A fitted model's guesses for possibly hypothetical materials (not first-principles results):

At the ML-r2SCAN+rVV10 level, triclinic Ag5F13Hf2 (P1) shows an elastic shear modulus of 14.3 GPa.